Estimates, from a fitted model

Columns: ML-estimated band gap [electron volts]; ML-estimated highest Γ-point phonon frequency [cm⁻¹]; ML-estimated bulk modulus K [GPa]; ML-estimated characteristic Debye temperature [K]
In0.88Ni0.12TaO4: 4.47 860 200 446
K₀.₂Li₀.₈MnP: 1.00 410 43 368
CuGa0.72In0.28S2 (I-42d): 2.07 370 80 322
BaCuHS: 2.39 1100 49 281
Gd₄Zr(SeO)₄: 1.26 520 90 288
Y₀.₂Dy₀.₈VO₄: 3.63 890 130 426
Li₀.₉₄H₀.₀₆VCuO₄: 2.21 1000 90 487
CsYP₂S₇: 3.14 610 19 211